Q: What does ML-r2SCAN with HSE06's shift give for amorphous Ba18.1Te12.2Ge9.1O60.6 (remark: a learned potential made the glass; this method failed a lab check)?
A: The estimated Tauc gap is 3.99 eV.

Q: What does ML-r2SCAN with HSE06's shift give for amorphous Zn24.5Si8.9W4.8Ga2O59.8 (remark: a learned potential made the glass; this method failed a lab check)?
A: The estimated Tauc gap is 3.98 eV.